compound, space group, system, method, result
orthorhombic Sr4InTaO8, Cmmm, -, ML-r²SCAN, vibrational contribution to the free energy at 50 K 51.3 meV/atom
tetragonal Ta5Ni3C, P4/mmm, -, ML-r²SCAN, saturation magnetization 0.046 T
triclinic LuInCuBiSe2, P-1, at 300 kelvin, ML-r²SCAN+rVV10, lattice thermal diffusivity α_L 0.59 mm²/s
TiWMoPt, F-43m, -, ML-r²SCAN, cohesive energy including spin-orbit coupling 6.01 eV per atom
orthorhombic CsScHfS4, Imma, -, ML-HSE06, below-gap reflectance 0.147
tetragonal In2GaP3, I-4m2, -, ML-r²SCAN+rVV10, average phonon frequency 219 1/cm
tetragonal BiMnO4, I4_1md, -, ML-r²SCAN+U, atomic volume 12.2 Å^3/atom
Ba3Co2Sn7, Cmmm, -, ML-r²SCAN, width of the hyperbolic region 0.000 eV
trigonal Li2SnTeO6, P-31c, -, ML-r²SCAN, stiffness matrix element C44 37.9 GPa
rhombohedral Mn2Te3Nb(AsO4)6, R3, -, ML-r²SCAN+U, predicted volume deformation potential of the minimum direct band gap 2.29 eV
interface of In0.625Ga0.375As with AlAs0.4375Sb0.5625 on GaAs(001), -, -, ML-HSE06+SOC, predicted bandgap of AlAs0.4375Sb0.5625 1.06 eV
hexagonal Fe2Ta9Se6, P-62m, -, ML-r²SCAN, width of the hyperbolic region 0.000 eV
Ag6TeS2, C2/c, -, ML-r²SCAN, vibrational contribution to the free energy at 600 K -246 meV/atom
Pd(111) deposited on 4H-structured SiC(10−10), -, -, ML-r²SCAN+rVV10, separation between the metal and substrate slabs 1.78 angstrom
tetragonal GaTaPbO6, P4_2nm, -, ML-r²SCAN+U, in-plane electron effective mass m*_ab 0.53 m0
orthorhombic NbIrPdCu, Pmmm, -, ML-r²SCAN, ratio of absorption cross-section to particle volume for a small sphere suspended in water at wavelengths of 700 to 1350 nm 3.24 μm²/μm³
orthorhombic ordered Hf0.5Ti0.5B4Sb3, C222, -, ML-r²SCAN, visible light transmittance of a 10 nm film 24.7 %
trigonal BePt2Se3, P-3m1, -, ML-r²SCAN, avg. Im ε_inter for λ from 800 to 2500 nm 24.6
monoclinic C3H5KN4O3S, P2_1/c, -, ML-r²SCAN+rVV10 shifted to the HSE06 gap, direct-transition absorption onset at α = 10 × 10⁴ cm⁻¹ 6.44 eV
SiP, C2/m, -, ML-r²SCAN+rVV10, vibrational contribution to the free energy at 600 K -57 meV/atom
orthorhombic MgSc2O4, Cmc2_1, -, ML-r²SCAN, T_Debye 708 K
orthorhombic Rb2UTe2Se4O4, P222, -, ML-r²SCAN+rVV10 shifted to the HSE06 gap, optical birefringence (λ → ∞) 0.27
BaCeN2, R-3m, -, ML-HSE06, refractive index 2.88
C13H15ClF4Te2, Cc, -, ML-HSE06, predicted lowest direct bandgap 3.47 eV